Machine-learning estimates, not calculations

With surrogate r²SCAN+rVV10, we obtain for TiAl(101) on top of fluorite-structured BaF$_2$(111) (remark: this method failed a lab check: a work of adhesion's change between two substrates) a W$_{sep}$ of 0.65 J/m2.
Calculations on Pm-3m Ba3SnO(111) on Pnma GeSe(100) with surrogate r²SCAN+rVV10 (remark: this method failed a lab check: work of separation) yield a W$_{sep}$ of 1.21 J/m2.
With surrogate r²SCAN+rVV10, we obtain for Ir(111) on top of aluminium diboride-structured YB$_2$(10$\bar{1}$1) (remark: this method has passed no lab check, and failed one on pairs that react) a W$_{sep}$ of 4.17 J/m2.
With surrogate r²SCAN+rVV10, we obtain for Fm-3m YH2(111) on P4/mmm CoPt(001) a W$_{sep}$ of 2.95 J/m2.